Al2Te3 in Cc by ML-r²SCAN and r²SCAN+rVV10 → ε(0) 9.7
Y5Zr2BCl12 in P-1 by ML-HSE → estimated VBM–CBM gap 0.83 eV
manganese metasilicate (MnSiO3) in P-1, manganese vacancy (V_Mn) diffusion, ion charge: 2, path: the easiest by ML-HSE06 on a learned potential's paths → migration energy 1.01 eV
Ga24Rh7RuO48 in P1 by ML-r²SCAN+U → modulus of elasticity in shear 80 GPa
Hf3Sn2 in P4/mbm, (221) surface by ML-r²SCAN → WF 4.15 eV
TiN (100) contact to ZrS3 monolayer by ML-r²SCAN+rVV10 with HSE06 band edges (remark: this method failed a lab check) → φBn 0.15 eV
K2SiS4(30-1) in C2/c, from the bulk band edges by ML-r²SCAN → ionization potential 4.92 eV
Ru(0001) on CaMoO4(112) (scheelite structure) by ML-r²SCAN+rVV10 (remark: this method failed a lab check) → interfacial work of separation 1.07 J/m^2
CsSnBi in Cmc21 by ML-HSE06 with spin-orbit coupling where it matters, averaged at 300 K, over all directions → average effective mass of holes with the HSE06 hybrid functional 0.37 m₀
Al0.5Ga0.5As0.125Sb0.875/InxGa1−xSb (x = 0.0625), (001) orientation, at the in-plane lattice constant of In0.125Ga0.875As by ML-HSE06+SOC (remark: this method failed a lab check) → Ev(first layer) - Ev(second layer) -0.35 eV
film of Ta0.7Al0.3O2.2 on GaN by ML-r²SCAN with hybrid band edges (remark: a learned potential made the glass; this method failed a lab check) → ΔEc (insulator minus the semiconductor) 1.61 eV
Nb4O5 (100)/BaNiO3 (11-20) stack by ML-r²SCAN+rVV10 (remark: this method failed a lab check) → interfacial work of separation 3.94 J/m^2